Surrogate-model predictions

V_Zn migration in EuZnIO6 (No. 149) (ion charge: 2, path: the easiest) was studied in ML-HSE06 on a learned potential's paths, where its activation barrier for hopping equals 1.42 eV. Within ML-HSE06 with spin–orbit coupling, the GaPSb (81.25% Sb)/InAlP (25% In) heterojunction on a (001) GaAs substrate (remark: this method failed a lab check) is found to have a VBO (GaP0.1875Sb0.8125 − In0.25Al0.75P) of 1.73 eV. Within ML-DD-RSH-CAM, substitutional lithium on the barium site in Ba3Zr3H6N8 (No. 15) (remark: further charges may be stable) is found to have a transition level ε(-1/0) measured from the VBM of 0.91 eV. the interface between NbNi and a-Al2O3 was studied in ML-r2SCAN (remark: a learned potential made the glass; this method failed a lab check), where its effective work function equals 4.03 eV. The (21-1) surface of iridium palladium platinum selenide Ir2PdPtSe4 (No. 2) (from the bulk band edges) was studied in ML-r2SCAN, where its IP equals 5.38 eV. Within ML-r²SCAN+rVV10, C4H10N2S (P21/c) is found to have an effective mass (holes) of 6.5 m_0. Within ML-r²SCAN+rVV10, a-Ag12Ga5Si35S48 (remark: a learned potential made the glass) is found to have a Young modulus of 43.5 GPa. ZnGa2O4(100) with a CuAl(001) overlayer was studied in ML-r²SCAN+rVV10 with HSE06 band edges (remark: this method failed a lab check), where its Ec − EF at the interface equals 0.56 eV. Within ML-r²SCAN+rVV10 with HSE06 band edges, KCl(100) with a MnPd(001) overlayer, coincidence cell 2 (remark: this method failed a lab check) is found to have an Ec − EF at the interface of 2.42 eV. amorphous B82Ca18 was studied in ML-r2SCAN (remark: a learned potential made the glass; the modulus is about 15% above a fully relaxed glass's), where its Young modulus equals 140 GPa. Zn7Rh2 intermetallic (No. 162) was studied in ML-r2SCAN, where its ΔHf equals -0.26 eV per atom. N migration by the vacancy mechanism in TiTa3N4 (P-6m2) (path: the easiest) was studied in ML-r²SCAN on a learned potential's paths, where its activation barrier for hopping equals 3.66 eV. Y4Ca5Ir (I4/mmm) was studied in ML-r2SCAN, where its estimated band gap equals 0.00 eV. A neutral Ti vacancy in SrTi3Sn3Se (C2/m) (Ti-rich) was studied in ML-r2SCAN, where its ΔEf equals 1.48 eV. SrAu3Sn3 intermetallic (No. 59) was studied in ML-PBEsol, where its shear modulus equals 20.3 GPa. Within ML-r2SCAN, LaRh2 on AlGaSb2(001) is found to have an interfacial energy σ of -0.18 J/m^2. Within ML-HSE06, Sr2La3AgFe4O15 (No. 1) is found to have an estimated band gap of 0.00 eV. Within ML-HSE06, the (111) surface of K3AuO2 (C2/c) (from the bulk band edges) is found to have an IP of 3.06 eV. Within ML-r2SCAN, V in Al at 750 K is found to have a free energy of grain boundary segregation of -0.22 eV. Within ML-r2SCAN, Mn2FeNiIr2Al2 (No. 87) is found to have a bulk modulus B of 187 GPa. A neutral missing silver atom in silver aluminum gallium sulfide Ag2AlGaS4 (No. 5) (Ag-rich) was studied in ML-r2SCAN, where its ΔEf equals 1.05 eV. the strontium iridium hydride Sr3Ir2H12 (No. 164) was studied in ML-r2SCAN, where its shear modulus equals 23.4 GPa. VNi3 on top of Ge(100) was studied in ML-r²SCAN with HSE06 band edges (remark: this method failed a lab check), where its Ec − EF at the interface equals 0.56 eV. The gold interstitial in barium bismuth oxide BaBi2O6 (No. 162) was studied in an ML model of the study of a defect (r²SCAN, against HSE06's band edges) (remark: further charges may be stable), where its defect formation enthalpy at mid-gap EF under the growth conditions most favourable to the defect equals 0.49 eV.